According to ML-r²SCAN, Ir7InSb2 (space group I4/mmm) has a ρ·λ of 15.2 ×10⁻¹⁶ Ω m².
According to ML-r²SCAN, Y2Ag3InGe4 (space group Pmm2) has a ρ·λ of 32.5 ×10⁻¹⁶ Ω m².
At the ML-r²SCAN level, CeY3Zn6CuPt (space group P-3m1) shows a ρ·λ of 23.5 ×10⁻¹⁶ Ω m².
According to ML-r²SCAN, Ga4SiN2O (space group P-6m2) has a ρ·λ of 25.2 ×10⁻¹⁶ Ω m².
According to ML-r²SCAN, CIr2Pd2 (space group Fddd) has a ρ·λ of 11.1 ×10⁻¹⁶ Ω m².
According to ML-r²SCAN, CrCoZnGe2 (space group I-4m2) has a ρ·λ of 21.3 ×10⁻¹⁶ Ω m².
At the ML-r²SCAN level, Co6Ba5 (space group C2/m) shows a ρ·λ of 50.9 ×10⁻¹⁶ Ω m².
According to ML-r²SCAN, La2Pd2Ge (space group Immm) has a ρ·λ of 41.2 ×10⁻¹⁶ Ω m².
According to ML-r²SCAN, Co3ZnGa2 (space group P6/mmm) has a ρ·λ of 17.1 ×10⁻¹⁶ Ω m².
According to ML-r²SCAN, LaPd4CuSb2 (space group R-3m) has a ρ·λ of 15.9 ×10⁻¹⁶ Ω m².
According to ML-r²SCAN, CaAgPb (space group P-62m) has a ρ·λ of 28.4 ×10⁻¹⁶ Ω m².
At the ML-r²SCAN level, ScVCu8Pd8 (space group Amm2) shows a ρ·λ of 19.6 ×10⁻¹⁶ Ω m².
At the ML-r²SCAN level, Er3FeSi3 (space group C2/m) shows a ρ·λ of 50.7 ×10⁻¹⁶ Ω m².
According to ML-r²SCAN, Sr2Cu6Ge3 (space group P-62m) has a ρ·λ of 19.7 ×10⁻¹⁶ Ω m².
At the ML-r²SCAN level, Sr2MgIr3As4 (space group P-4m2) shows a ρ·λ of 16.5 ×10⁻¹⁶ Ω m².
At the ML-r²SCAN level, SiIr2 (space group P63/mmc) shows a ρ·λ of 10.7 ×10⁻¹⁶ Ω m².